* (110) Sr4Sb2S surface (No. 122): ML-r2SCAN+rVV10 γ_surf 0.7 J/m2
* BiScO3/Sr0.5Pb0.5Zr0.75Ti0.25O3 on a (001) LaScO3 substrate: an ML model of a dielectric-dependent hybrid + SOC (remark: this method failed a lab check) barrier height for holes going from BiScO3 to Sr0.5Pb0.5Zr0.75Ti0.25O3 -0.1 eV
* hafnium disulfide (No. 166), chlorine replacing sulfur (ClS): ML-DD-RSH-CAM (remark: further charges may be stable) transition level ε(0/1-) measured from the VBM 2.3 eV
* amorphous Sb24S44Se32: ML-r2SCAN+D3 (remark: a learned potential made the glass) E_form 0.0 eV atom⁻¹